# Output of a DFT surrogate for materials that may not exist (not simulated directly)

monolayer GaTe on PdBi2
functional: ML-r²SCAN+rVV10
unrelaxed work of separation W_sep: 0.27 J/m²